Machine-learning estimates, not calculations

hexagonal BN, substitutional Mg impurity at the B site complexed with a F interstitial / estimated HSE06 hybrid DFT / binding energy (positive if they attract) (Mg_B(+1) + F_i(-1) → Mg_B–F_i(0)) 2.95 eV